According to ML-r2SCAN+rVV10, a fcc Co(110)/InP(110) stack (remark: this method failed a lab check) has an ideal work of separation of 2.79 J/m2.
According to ML-r2SCAN+rVV10, a rhombohedral Ga2O3(0001)/HfO2(010) [Pbca] stack (remark: this method failed a lab check) has an ideal work of separation of 2.02 J/m2.